According to ML-r2SCAN+U and HSE06, triclinic SrCa2(PO4)2 [P-1] has an infrared intensity sum of 7939 km/mol.
According to ML-r2SCAN+U and HSE06, monoclinic AlTi(BO3)2 [P2/c] has an infrared intensity sum of 10616 km/mol.
According to ML-r2SCAN+rVV10 and r2SCAN, monoclinic WO(P2O7) [C2/m] has an infrared intensity sum of 14753 km/mol.
At the ML-DFT-r2SCAN level, triclinic Cs3RbSn2F12 [P1] shows an infrared intensity sum of 2771 km/mol.
According to ML-r2SCAN+rVV10 and r2SCAN, HgZn2Be2S5 [P2/c] has an infrared intensity sum of 4441 km/mol.
At the ML-r2SCAN+U and HSE06 level, orthorhombic NiSnF4 [Cmmm] shows an infrared intensity sum of 1838 km/mol.
At the ML-DFT-r2SCAN level, RbGd3Si2Br2O8 [P-1] shows an infrared intensity sum of 9826 km/mol.
At the ML-DFT-r2SCAN level, triclinic Bi7Sb3S18 [P1] shows an infrared intensity sum of 17859 km/mol.
At the ML-DFT-r2SCAN level, orthorhombic RbMnO2 [Cmcm] shows an infrared intensity sum of 1992 km/mol.
According to ML-DFT-r2SCAN, X1-yttrium oxyorthosilicate has an infrared intensity sum of 6545 km/mol.
According to ML-DFT-r2SCAN, monoclinic AgScOS [C2/m] has an infrared intensity sum of 3346 km/mol.
At the ML-DFT-r2SCAN level, orthorhombic TlKS [Pnma] shows an infrared intensity sum of 842 km/mol.
According to ML-DFT-r2SCAN, tetragonal Cd2GeSiP4 [I-4] has an infrared intensity sum of 2731 km/mol.
At the ML-DFT-r2SCAN level, La2YScSe6 [P21/c] shows an infrared intensity sum of 4211 km/mol.
According to ML-DFT-r2SCAN, tetragonal Fr2CaH4 [I4/mmm] has an infrared intensity sum of 13515 km/mol.
According to ML-r2SCAN+rVV10 and r2SCAN, tetragonal MgCaGe2As4 [I-4] has an infrared intensity sum of 2044 km/mol.